Machine-learning estimates, not calculations

* 2H-MoS2 (space group P63/mmc), Ag on Mo's site next to P on S's site: ML-predicted HSE06 pair binding energy for p-type limit, E_F = E_v (positive if bound) 1.02 eV
* β-Ga2O3 (space group C2/m), Y on Ga's site next to a vacancy of O: ML-predicted HSE06 pair binding energy for Y_Ga× + V_O× -> (Y_Ga–V_O)× (positive if bound) -0.02 eV
* hafnon (HfSiO₄), Te_O–Hfᵢ pair: ML-predicted HSE06 pair binding energy for Te_O× + Hfᵢ′′ -> (Te_O–Hfᵢ)′′ (positive if bound) 1.32 eV
* wurtzite AlN, Sb_Al–Ta_Al pair: ML-estimated HSE06 pair binding energy for Sb_Al× + Ta_Al•• -> (Sb_Al–Ta_Al)•• (positive if bound) 0.64 eV
* zincblende GaAs (space group F-43m, #216), Ta_Ga–Ti_Ga pair: estimated HSE06 pair binding energy for Ta_Ga• + Ti_Ga× -> (Ta_Ga–Ti_Ga)• (positive if bound) 0.2 eV
* bixbyite In₂O₃ (space group Ia-3, #206), Fᵢ–Mnᵢ pair: ML-estimated HSE06 pair binding energy for Fᵢ′ + Mnᵢ•• -> (Fᵢ–Mnᵢ)• (positive if bound) 1 eV
* rutile SnO₂ (space group P4₂/mnm, #136), P_O–V_O pair: estimated HSE06 pair binding energy for p-type limit, E_F = E_v (positive if bound) -2.43 eV
* cubic Y₂O₃, Ca_Y–S_O pair: surrogate HSE06 pair binding energy for Ca_Y′ + S_O× -> (Ca_Y–S_O)′ (positive if bound) 0.29 eV
* wurtzite ZnO (space group P63mc), Ge on Zn's site next to Se on O's site: surrogate HSE06 pair binding energy for Ge_Zn× + Se_O× -> (Ge_Zn–Se_O)× (positive if bound) 0.25 eV
* hexagonal GaN, Zr_Ga–Gaᵢ pair: ML-predicted HSE06 pair binding energy for Zr_Ga• + Gaᵢ••• -> (Zr_Ga–Gaᵢ)•••• (positive if bound) -0.98 eV
* diamond cubic Si, O_Si–Se_Si pair: ML-HSE06 pair binding energy for neutral defects (positive if bound) 2.54 eV
* BN (space group F-43m), F on N's site next to W on B's site: ML-HSE06 pair binding energy for F_N• + W_B• -> (F_N–W_B)•• (positive if bound) 1.16 eV
* diamond-cubic Ge (space group Fd-3m), Te on Ge's site next to interstitial Na: ML-predicted HSE06 pair binding energy for neutral defects (positive if bound) 0.13 eV
* rutile GeO₂, Ga_Ge–Mn_Ge pair: ML-predicted HSE06 pair binding energy for p-type limit, E_F = E_v (positive if bound) 0.73 eV
* zincblende Si₀.₅Ge₀.₅ (space group F-43m, #216), Sb_Si–Hᵢ pair, an ordered alloy: surrogate HSE06 pair binding energy for Sb_Si• + Hᵢ• -> (Sb_Si–Hᵢ)•• (positive if bound) -0.32 eV
* α-Al₂O₃, B_Al–Cd_Al pair: ML-HSE06 pair binding energy for B_Al′′ + Cd_Al′ -> (B_Al–Cd_Al)′′′ (positive if bound) -0.18 eV